Estimates from a network trained on simulations for known or invented materials:

monolayer SnSe on Zn(10-10) by ML-r2SCAN+rVV10 with HSE06 band edges (remark: this method failed a lab check) => n-type Schottky barrier 0.7 eV
tetragonal F6Na2Ru (P4/mnc) by ML-DFT (r2SCAN) => formation energy -2.5 eV per atom
orthorhombic Be16Ga4ReRh3 (Pmn2_1) by ML-DFT (r2SCAN) => room-temperature resistivity 30 μΩ-cm
cubic C (100) with a tetragonal ZnP2 (001) overlayer by ML-r2SCAN+rVV10 (remark: this method failed a lab check) => work of separation 2.1 J/m^2
monoclinic C18H10S2 (P2_1/c) by ML-r2SCAN+rVV10 (remark: without LO-TO splitting) => highest phonon wavenumber at q = 0 (without LO–TO splitting) 3141 1/cm
orthorhombic rhodium monophosphide (Pnma), (001) face by ML-DFT-PBEsol => E_vac − EF 5.1 eV
orthorhombic Bi2F8In2O4Pt (Pbcm), point defect Sn_In by ML-hybrid DFT (HSE06) (remark: further charges may be stable) => trap level Et − Ev (0/1+) 2.7 eV
amorphous Ge27As17Te31Se25 by an ML model of a learned potential => density 4.8 g/cm3
monoclinic BeHg3MnS4Se (C2/c) by ML-hybrid DFT (HSE06) => high-frequency relative permittivity 7.0
Ba4Sr16AlSn2 (I4/mmm) by ML-DFT (r2SCAN) => predicted band-gap energy 0.0 eV
amorphous Si84Ge9B7 oxide by ML-DFT (r2SCAN) (remark: a learned potential made the glass) => dielectric constant κ (static) 3.9
α-elemental chromium, Te as a dilute alloying solute by ML-DFT (r2SCAN) => solution enthalpy referenced to the pure solute element 2.2 eV
orthorhombic In2P3RbZn (Ama2), Rb vacancy migration, ion charge: 3, path: the easiest by ML-r2SCAN on a learned potential's paths => activation barrier for hopping 0.8 eV
Al0.375Ga0.625N/ZnO heterojunction, pseudomorphic on GaN(0001) by ML-HSE06 + SOC (remark: this method failed a lab check) => CBO (ZnO relative to Al0.375Ga0.625N) -0.8 eV
tetragonal Cu4RuS4 (I-42m), (103) face by ML-DFT (r2SCAN) => E_vac − EF 5.3 eV
monoclinic HfNb8 (C2/m), (310) face by ML-DFT (r2SCAN) => E_surf 2.2 J/m^2